Formula	Space group	Method	Resistivity times mean free path along worst axis [×10⁻¹⁶ Ω m²]
HoNi4C	P-6m2	ML-r²SCAN	19